Properties predicted by machine learning for materials that may not exist.

crystal & symmetry & method & average speed of sound [km s⁻¹] \\
\hline
WTaAgO6 & No. 163 & ML-r2SCAN & 2.1 \\
Co3Lu2B6 & No. 65 & ML-r2SCAN & 4.6 \\
RuSrO4 & No. 88 & ML-r2SCAN & 2.7 \\
Li2W3O16Te2 & No. 15 & ML-r2SCAN & 2.8 \\
RhCoGa2ZnBa5 & No. 12 & ML-r2SCAN & 1.4 \\
Sr3Nd12Mg & P4/mmm & ML-r2SCAN & 1.9 \\
SnBa4SiS8 & No. 2 & ML-r2SCAN+rVV10 & 2.4 \\
TiCoN & No. 14 & ML-r2SCAN & 4.8 \\
Al2InIr2MnTi2 & No. 115 & ML-r2SCAN & 2.9 \\
Y3RhPt2SbSn2 & No. 38 & ML-r2SCAN & 2.7 \\
SmInZnS4 & No. 63 & ML-r2SCAN & 2.6 \\
C10H5FCl2N2 & No. 4 & ML-r2SCAN+rVV10 & 1.9 \\
BiGaPt2Zr2 & No. 122 & ML-r2SCAN & 2.6 \\
Pd6Bi5NdC & No. 148 & ML-r2SCAN & 1.6 \\
ZrCeRb2As7 & No. 61 & ML-r2SCAN & 2.2 \\
VInCuO5 & No. 2 & ML-r2SCAN & 3.2 \\
ZrNbAs & Pnma & ML-r2SCAN & 3.8 \\
Bi2ScCa & No. 38 & ML-r2SCAN & 2.1 \\
FeAg4S4 & No. 121 & ML-r2SCAN & 1.7 \\
TiBa4As4 & No. 137 & ML-r2SCAN+rVV10 & 2.2 \\
AlY3Cu2 & No. 115 & ML-r2SCAN & 2.8 \\
Cr2TiMgS4O2 & No. 2 & ML-r2SCAN & 4.1 \\
Fr2NaGaF6 & R-3m & ML-r2SCAN & 2.0 \\
MoZrPb2O6 & No. 5 & ML-r2SCAN+U & 2.8 \\
Ba2Li3V11Co6O36 & C2/c & ML-r2SCAN+U & 3.6 \\
PdMoTiCl4F8 & No. 88 & ML-r2SCAN+U & 1.9 \\
ZnY2O4 & No. 62 & ML-r2SCAN & 3.6 \\
MgBa2Si6O12N2 & No. 147 & ML-r2SCAN & 4.2 \\
Ni2Zr2Tm3 & No. 12 & ML-r2SCAN & 2.2 \\
Ta4Si3Ni6 & No. 166 & ML-r2SCAN & 3.7 \\
ReGe2 & No. 12 & ML-r2SCAN & 3.4 \\
CuSmSrSe2S & No. 63 & ML-r2SCAN+rVV10 & 2.6 \\